Ga4Al9Hf7La4 (P-4m2)
functional: ML-r2SCAN meta-GGA
plasma energy: 2.06 eV

CaTeO4 (C2/c)
functional: ML-r2SCAN meta-GGA
m_e*: 0.52 m0

ZrN(100)/1L-PbI2 contact
functional: ML-r2SCAN+rVV10 with HSE06 band edges
remark: this method failed a lab check
n-type Schottky barrier height: 0.45 eV

ordered Hf0.3Zr0.2Ti1.5Sb (Pmn21)
functional: ML-r2SCAN meta-GGA
bulk resistivity at room temperature: 103 μΩ cm